amorphous Hf64Y36 oxynitride with 6% N
functional: ML-r2SCAN+rVV10
remark: a learned potential made the glass
Young's modulus: 136 GPa